* Pm-3m ScRh3(100) on I41/a BaWO4(112), fit 2: ML-r²SCAN+rVV10 interface dipole potential 1.16 eV
* Sr8In12O25 [Pmm2]: ML-r²SCANh cell volume per atom 15.0 Å^3/atom
* Ca5NaGe3 [Cccm]: ML-r²SCAN cohesive energy (E_coh) 3.15 eV per atom
* ordered CdSe0.875S0.125 [F-43m]: ML-r²SCAN+rVV10 Young's modulus of elasticity 39.7 GPa